Estimates from a network trained on simulations for materials that may not exist (not first-principles results).

* I4/mmm TiAl3(101) on Ia-3 Y2O3(110): ML-r²SCAN+rVV10 with HSE06 band edges (remark: this method failed a lab check) Schottky barrier Φ_n 1.21 eV
* Cu(111) (Fm-3m) on a Zn₂SnO₄(010) (Imma) [spinel (110)] substrate: ML-r²SCAN+rVV10 with HSE06 band edges (remark: this method failed a lab check) Schottky barrier Φ_n 0.58 eV
* Nb₃Sn(100) (Pm-3n) on a Nd₂O₃(0001) (P-3m1) substrate: ML-r²SCAN+rVV10 with HSE06 band edges (remark: this method failed a lab check; 4f levels left out) Schottky barrier Φ_n 1.43 eV
* YMg(111) (Pm-3m) on a XeIF₇(001) (I4/m) substrate, fit 2: ML-r²SCAN+rVV10 with HSE06 band edges (remark: this method failed a lab check) Schottky barrier Φ_n 1.06 eV
* Au(110) (Fm-3m) on a Bi₂Te₂S(0001) (R-3m) substrate: ML-r²SCAN+rVV10 with HSE06 band edges (remark: this method failed a lab check) Schottky barrier Φ_n -0.71 eV
* YSi₂(10-10) (P6/mmm) on a La₂SiO₅(010) (P2₁/c) substrate: ML-r²SCAN+rVV10 with HSE06 band edges (remark: this method failed a lab check) Schottky barrier Φ_n 2.44 eV
* Fm-3m Al(111) on Pm-3m K3AuO(110): ML-r²SCAN+rVV10 with HSE06 band edges (remark: this method failed a lab check) Schottky barrier Φ_n 0.84 eV
* Cu₂SnTe₃(010) (Imm2) on a BN(110) (F-43m) substrate: ML-r²SCAN+rVV10 with HSE06 band edges (remark: this method failed a lab check) Schottky barrier Φ_n 2.49 eV